# Surrogate-model predictions for known or invented materials (not simulated directly)

When strontium chlorapatite (Sr5(PO4)3Cl) is calculated with ML-r2SCAN, the static k value is 9.4. When a (10-14)-oriented surface of InP3O9 in R-3m, #166 is calculated with ML-r2SCAN+rVV10, the ionisation energy is 7.19 eV.